Throughout this document, values are a machine-learned model's estimates of what the named functional would produce, not calculations or measurements. Some random noise has been added.

Modelling a single Zn interstitial at an interface site in the Mo3P/Si(111) stack (remark: an idealized interface) with ML-predicted r2SCAN, one finds that the bulk-to-interface transfer energy (dopant energy at the best interface site minus that in the semiconductor) is about -2.1 eV.
If you need the interface segregation energy (referenced to the dopant inside the semiconductor, negative if the best interface site attracts it) for Fe at an interstitial site at the Ge(001) face beneath a layer of Sn (white tin) (remark: an idealized interface), ML-predicted r2SCAN gives -2.09 eV.
In ML-predicted r2SCAN, the best-site segregation energy associated with one B atom in place of a host Si atom at the junction of ScRh3 and Si(001) (remark: an idealized interface) is -0.6 eV.
Our ML-predicted r2SCAN estimate of the dopant segregation energy (best interface site relative to the semiconductor interior, negative if the interface is preferred) for interstitial Nb at the interface between ScSn2 (relaxed from COD 2003934) and Si(110) (remark: an idealized interface) is -1.51 eV.
The table lists the ML-predicted r2SCAN interfacial segregation energy for the Mo interstitial at the buried interface of CoSi-covered Ge(001) (remark: an idealized interface) as -3.30 eV.
According to ML-predicted r2SCAN, the best-site segregation energy (interface minus semiconductor interior) for one Ag atom in an interstitial position at the plane of contact between WB and Si(110) (remark: an idealized interface) equals about -2.45 eV.
Note that the ML-predicted r2SCAN bulk-to-interface transfer energy (dopant energy at the best interface site minus that in the semiconductor) for the Pb/Si(111) heterointerface hosting one Nb atom in an interstitial position (remark: an idealized interface) is -1.32 eV.
[ML-predicted r2SCAN] The dopant segregation energy (positive if the dopant prefers the semiconductor interior to every interface site) for Pd at an interstitial site located at the Si(001)/Hf3Si2 boundary (remark: an idealized interface) is -1.5 eV.
If ML-predicted r2SCAN is used for Zr2Cu on Si(111) with one Pd atom in an interstitial position at the interface (remark: an idealized interface), the resulting best-site segregation energy is -1.6 eV.
Next is a substitutional Ge atom in the interfacial region of PdCu3/Si(111) (remark: an idealized interface), where ML-predicted r2SCAN puts the segregation energy (final minus initial energy as the dopant leaves the semiconductor interior for the best interface site) at 0.1 eV.
Question: For Ta2Co on Si(001) with an interstitial Ti atom at the interface (remark: an idealized interface), what is the segregation energy per atom (most stable interface position minus a position inside the semiconductor) in ML-predicted r2SCAN? Answer: -2.1 eV.
